Estimates for ideal, clean interfaces

surrogate r²SCAN+rVV10 gives SmRh(111) (Pm-3m)/Ba3In2O6(001) (I4/mmm) (remark: this method failed a lab check: work of separation) a work of interfacial separation of 1.95 J/m². surrogate r²SCAN+rVV10 predicts that Pm-3m ThRh3(110) on F-43m BP(110) (remark: this method failed a lab check: work of separation) has a work of interfacial separation of 3.69 J/m². surrogate r²SCAN+rVV10 gives Ta2GaC(0001) (P63/mmc)/KPrTe2(0001) (R-3m) (remark: this method failed a lab check: work of separation) a work of interfacial separation of 0.6 J/m². surrogate r²SCAN+rVV10 gives P-421m BaS3(100) on Fm-3m Na2S(111) a work of interfacial separation of 0.33 J/m². surrogate r²SCAN+rVV10 predicts that HfSiS(001) (P4/nmm)/BaSnF6(10-10) (R-3) (remark: this method failed a lab check: work of separation) has a work of interfacial separation of 0.77 J/m². surrogate r²SCAN+rVV10 predicts that Fm-3m Co(111) on Fm-3m Al(110) has a work of interfacial separation of 3.26 J/m². surrogate r²SCAN+rVV10 predicts that TaIr3(111) (Pm-3m)/PtSe2(0001) (P-3m1) has a work of interfacial separation of 1.91 J/m². surrogate r²SCAN+rVV10 predicts that Co(100) (Fm-3m)/GaS(0001) (P63/mmc) (remark: this method failed a lab check: work of separation) has a work of interfacial separation of 0.93 J/m². surrogate r²SCAN+rVV10 gives P4/mmm PdHg(110) on P-3m1 SrMg2Bi2(10-11) (remark: this method failed a lab check: work of separation) a work of interfacial separation of 1.05 J/m². surrogate r²SCAN+rVV10 predicts that YB4(100) (P4/mbm)/GeTe(111) (Fm-3m) (remark: this method failed a lab check: work of separation) has a work of interfacial separation of 1.84 J/m². surrogate r²SCAN+rVV10 predicts that Cmcm ZrGe2(010) on Pnma Co2Si(001) has a work of interfacial separation of 3.85 J/m². surrogate r²SCAN+rVV10 gives NiMnSb(100) (F-43m)/Y3Ge4(001) (Cmcm) a work of interfacial separation of 2.59 J/m². surrogate r²SCAN+rVV10 gives Na(110) (Im-3m)/Ba2NF(10-14) (R-3m) (remark: this method failed a lab check: work of separation) a work of interfacial separation of 0.34 J/m². surrogate r²SCAN+rVV10 gives PdHg(101) (P4/mmm)/TiO(20-1) (C2/m) a work of interfacial separation of 2.16 J/m². surrogate r²SCAN+rVV10 predicts that TiAl(110) (P4/mmm)/TlInTe2(211) (I4/mcm) (remark: this method failed a lab check: work of separation) has a work of interfacial separation of 1.27 J/m². surrogate r²SCAN+rVV10 predicts that TaB2(0001) (P6/mmm)/GaAs(110) (F-43m) (remark: this method failed a lab check: work of separation) has a work of interfacial separation of 2.85 J/m². surrogate r²SCAN+rVV10 predicts that R-3m KSmS2(0001) on R-3m RbDyO2(0001) has a work of interfacial separation of 0.48 J/m². surrogate r²SCAN+rVV10 predicts that Pm-3m LaSn3(110) on Pm-3m HoHg(100) has a work of interfacial separation of 2.33 J/m². surrogate r²SCAN+rVV10 predicts that YCo5(10-10) (P6/mmm)/CdSe(11-20) (P63mc) (remark: this method failed a lab check: work of separation) has a work of interfacial separation of 1.66 J/m². surrogate r²SCAN+rVV10 predicts that YGa2(10-11) (P6/mmm)/CoPt(001) (P4/mmm) has a work of interfacial separation of 3.68 J/m². surrogate r²SCAN+rVV10 predicts that Re(0001) (P63/mmc)/Y4C5(110) (Pbam) has a work of interfacial separation of 3.25 J/m². surrogate r²SCAN+rVV10 gives Pd4Se(100) (P-421c)/ThRh3(111) (Pm-3m) a work of interfacial separation of 3.73 J/m². surrogate r²SCAN+rVV10 gives NdS(100) (Fm-3m)/YMg(110) (Pm-3m) a work of interfacial separation of 1.19 J/m². surrogate r²SCAN+rVV10 predicts that YSe(100) (Fm-3m)/CuAlSe2(110) (I-42d) (remark: this method failed a lab check: work of separation) has a work of interfacial separation of 0.84 J/m².